At the ML-r²SCAN level, Y3U2Ge2Ir3Au9 (P4mm) shows a bulk resistivity × electron mean free path of 25.8 ×10⁻¹⁶ Ω m². According to ML-r²SCAN, NdB4Ag (F-43m) has a bulk resistivity × electron mean free path of 24.6 ×10⁻¹⁶ Ω m². At the ML-r²SCAN level, Zr2AsZn2 (P4/mbm) shows a bulk resistivity × electron mean free path of 23.0 ×10⁻¹⁶ Ω m². At the ML-r²SCAN level, Ba2IrAgSi4 (Amm2) shows a bulk resistivity × electron mean free path of 20.0 ×10⁻¹⁶ Ω m². According to ML-r²SCAN, Gd2Sc2NbZn3 (P4/nmm) has a bulk resistivity × electron mean free path of 20.6 ×10⁻¹⁶ Ω m². According to ML-r²SCAN, the lanthanum ruthenium sulfide La5Ru3S (P63/mcm) has a bulk resistivity × electron mean free path of 35.8 ×10⁻¹⁶ Ω m². According to ML-r²SCAN, ordered Mg0.5Zn1.5Au (Immm) has a bulk resistivity × electron mean free path of 12.6 ×10⁻¹⁶ Ω m². At the ML-r²SCAN level, Y2ZrPd9 (P4/mmm) shows a bulk resistivity × electron mean free path of 22.7 ×10⁻¹⁶ Ω m². At the ML-r²SCAN level, the Sc-Zn-Cr-Sn compound Sc9Zn7Cr14Sn (P4/mmm) shows a bulk resistivity × electron mean free path of 31.8 ×10⁻¹⁶ Ω m². At the ML-r²SCAN level, the Rh-Pd-Zn compound RhPd6Zn5 (Cmmm) shows a bulk resistivity × electron mean free path of 18.1 ×10⁻¹⁶ Ω m². At the ML-r2SCAN+rVV10 level, Ba4SnSeBr2 (Cm) shows a bulk resistivity × electron mean free path of 387 ×10⁻¹⁶ Ω m². At the ML-r²SCAN level, ScZr2Pd2 (P1) shows a bulk resistivity × electron mean free path of 25.8 ×10⁻¹⁶ Ω m². At the ML-r²SCAN level, CdGe2PPd11 (P-62m) shows a bulk resistivity × electron mean free path of 21.2 ×10⁻¹⁶ Ω m². According to ML-r²SCAN, the lanthanum iridium silicide LaIr3Si (P4mm) has a bulk resistivity × electron mean free path of 19.8 ×10⁻¹⁶ Ω m². At the ML-r²SCAN level, the V-Cr-Sn compound VCr3Sn4 (Pmmm) shows a bulk resistivity × electron mean free path of 25.3 ×10⁻¹⁶ Ω m². At the ML-r²SCAN level, the Ag-Mg-Al compound Ag2Mg3Al4 (Cmce) shows a bulk resistivity × electron mean free path of 16.7 ×10⁻¹⁶ Ω m². According to ML-r²SCAN, the lanthanum hafnium niobium arsenide La2Hf3Nb5As10 (P4/mmm) has a bulk resistivity × electron mean free path of 25.0 ×10⁻¹⁶ Ω m². According to ML-r²SCAN, the La-Ni-Ga compound LaNi4Ga6 (P-6m2) has a bulk resistivity × electron mean free path of 13.6 ×10⁻¹⁶ Ω m². According to ML-r²SCAN, the Y-Zn-Al compound Y4ZnAl (P4/mmm) has a bulk resistivity × electron mean free path of 27.3 ×10⁻¹⁶ Ω m². According to ML-r²SCAN, the Sc-Ir-La-Ga compound Sc2IrLaGa4 (Amm2) has a bulk resistivity × electron mean free path of 18.3 ×10⁻¹⁶ Ω m². According to ML-r²SCAN, the Ca-Mg-Ru-Ga compound CaMgRu2Ga2 (P4mm) has a bulk resistivity × electron mean free path of 33.3 ×10⁻¹⁶ Ω m². At the ML-r²SCAN level, the Ba-Ca compound Ba5Ca6 (Immm) shows a bulk resistivity × electron mean free path of 78 ×10⁻¹⁶ Ω m². At the ML-r²SCAN level, MgPdIr3 (P21/m) shows a bulk resistivity × electron mean free path of 13.5 ×10⁻¹⁶ Ω m². At the ML-r²SCAN level, NiPtSi (F-43m) shows a bulk resistivity × electron mean free path of 8.0 ×10⁻¹⁶ Ω m². At the ML-r2SCAN+rVV10 level, Ba3CuO (Pnma) shows a bulk resistivity × electron mean free path of 41.9 ×10⁻¹⁶ Ω m². At the ML-r²SCAN level, ordered Zr0.5Ti1.5Fe (P4/mmm) shows a bulk resistivity × electron mean free path of 11.6 ×10⁻¹⁶ Ω m². At the ML-r2SCAN+rVV10 level, La4Pt3Bi8 (P-4m2) shows a bulk resistivity × electron mean free path of 20.2 ×10⁻¹⁶ Ω m². According to ML-r²SCAN, the Y-Co-Ru compound Y6CoRu (Pmc21) has a bulk resistivity × electron mean free path of 39.3 ×10⁻¹⁶ Ω m². At the ML-r²SCAN level, ordered ScZr1.5Hf0.5Bi (P3m1) shows a bulk resistivity × electron mean free path of 23.4 ×10⁻¹⁶ Ω m². According to ML-r2SCAN+rVV10, the hafnium palladium antimonide Hf2PdSb2 (P63mc) has a bulk resistivity × electron mean free path of 62.6 ×10⁻¹⁶ Ω m². According to ML-r²SCAN, YMn2Zr9 (P6/mmm) has a bulk resistivity × electron mean free path of 24.9 ×10⁻¹⁶ Ω m². At the ML-r²SCAN level, La6InCu2Sn12Rh9 (Pm) shows a bulk resistivity × electron mean free path of 19.5 ×10⁻¹⁶ Ω m².